At the ML-DFT-r2SCAN level, orthorhombic Rh4NiNb4 in #42 shows an unscreened plasma frequency of 3.82 eV.